Every entry in this file is a machine-learned estimate of what the listed functional would return, not a calculated or measured result. Some random noise has been added.

ML-predicted HSE06 puts the complex binding energy (neutral defects, energy released on pairing) for a vacancy of Hf next to Cu on Hf's site in HfSiO4 (I41/amd) at 0.05 eV.
ML-predicted HSE06 puts the pair binding energy for neutral pair from neutral constituents (> 0 is attractive) for the vacancy-B pair (V_Ga–B_Ga) in zinc-blende GaAs at 0.4 eV.
The entry for a complex of a C atom occupying an O lattice site and a vanadium atom occupying a Ge lattice site in α-quartz GeO2 (P3121) records the ML-predicted HSE06 binding energy (positive if they attract) (between neutral defects) as 2.9 eV.
Property: binding energy (positive if they attract) (between neutral defects); system: the Ba–Y complex (BaIn–YGa) in monoclinic InGaZnO4 (P2/m, ordered alloy structure); ML-predicted HSE06 value: about 0.21 eV.
Our ML-predicted HSE06 estimate of the binding energy (positive if they attract) (between neutral defects) for manganese in an interstitial position next to rhenium on the strontium site in antiferrodistortive strontium titanate is 4.0 eV.
At the ML-predicted HSE06 level, the binding energy (positive if they attract) (between neutral defects) for a vacancy of O next to Si on O's site in anatase TiO2 (I41/amd) is -0.1 eV.
In the case of the Pt_Zr-Sc_i associate in zircon (ZrSiO4), the binding energy E_b for neutral pair from neutral constituents (energy released on pairing) from ML-predicted HSE06 is 8.3 eV.
Note that the ML-predicted HSE06 binding energy of the complex (positive means attraction) for neutral pair from neutral constituents for interstitial B next to interstitial C in zinc-blende InP (F-43m) is 3.9 eV.
ML-predicted HSE06 puts the binding energy for neutral defects (positive means attraction) for a nearest-neighbor C_i–Mn_i pair in wurtzite zinc monoxide (P63mc, hexagonal) at 3.8 eV.
The ML-predicted HSE06 binding energy Eb for neutral pair from neutral constituents (isolated defects minus complex) for a pair made of Pt in an interstitial position and Si-site vanadium in β-Si3N4 is 1.88 eV.
Next is the Mo_{i}-Zn_{C} associate in carbon (Fd-3m), where ML-predicted HSE06 puts the binding energy Eb (energy released on pairing) for neutral defects at 5.8 eV.
We report the ML-predicted HSE06 association energy for neutral pair from neutral constituents (energy released on pairing) for a complex of P on the Sc site and H on the O site in cubic scandium(III) oxide (Ia3̄) as about 3.1 eV.
